Neural-network predictions:

Calculations on orthorhombic W₃In₂Sr₃ in Fmm2 with ML-DFT-r2SCAN yield an estimated band gap Eg of 0.00 eV.